Properties predicted by machine learning for possibly hypothetical materials

Calculations on Zr12Ca4Si2SbTe6As6 (space group #12) with ML-r2SCAN+rVV10 yield an Im ε_inter at ħω = 1.25 eV of 13.
With ML-DFT-r2SCAN, we obtain for Au6Ag12ZnMg2Ca15 (space group #115) an Im ε_inter at ħω = 1.25 eV of 19.